Estimated by a model fitted to DFT

## Pm-3m YPt3(100) grown on P6/mmm YCu5(10-10)
estimated r²SCAN+rVV10 results
separation work: 4.32 J m⁻²

## P-6m2 WC(10-10) grown on Fd-3m Pd13Te3(100)
estimated r²SCAN+rVV10 results
separation work: 3.36 J m⁻²